Estimated by a model fitted to DFT

When Cd occupying one Hf site in the first coordination shell of Ta on the Hf sublattice in monoclinic HfO2 (space group P21/c) is calculated with ML-HSE06, the charge-neutral pair binding energy is 3.88 eV.

When C-site F with an adjacent C vacancy in the +1 charge state in SiC (3C) is calculated with surrogate HSE06, the hopping barrier for long-range diffusion is 4.04 eV.

When B on Zr's site next to S on O's site in monoclinic ZrO2 (space group P21/c) is calculated with ML-estimated HSE06, the binding energy (positive if they attract) (B_Zr(-1) + S_O(+6) → B_Zr–S_O(+5)) is 4.47 eV.